# Neural-network predictions for real and hypothetical materials

With ML-hybrid DFT (HSE06), we obtain for Np4Tl3GaAg4Se12 (P1) a predicted band gap of 1.26 eV.
With ML-DFT-PBEsol, we obtain for the Sc2ZrInN(101) surface (P4/mmm) a surface energy of 1.87 J/m².
Calculations on a crystalline Mo3Ta gate on amorphous zirconia, with 2 O/nm² at the interface with ML-DFT (r2SCAN) (remark: a learned potential made the glass; this method failed a lab check) yield an effective work function of 3.95 eV.
Calculations on CrHfSbO6 (Pnc2) (at 300 kelvin) with ML-r2SCAN+rVV10 yield an isotopically pure lattice thermal conductivity of 18.7 W/(m K).
With ML-DFT (r2SCAN), we obtain for Sr2Ni3PtGe4 (P-4m2) a plasma frequency of 4.57 eV.
Calculations on LaAg3 (Immm) with ML-r2SCAN+rVV10 yield an energy of formation of -0.22 eV per atom.
Calculations on Sn0.125Ge0.875/Ge0.90625Si0.09375 (substrate: Si0.75Ge0.25(001)) with ML-HSE06+SOC (remark: this method failed a lab check) yield an electron barrier from the first layer into the second of 0.08 eV.
Calculations on a solid solution of mercury in silver at a temperature of 550 K with ML-DFT (r2SCAN) yield a free energy of segregation to grain boundaries of -0.14 eV.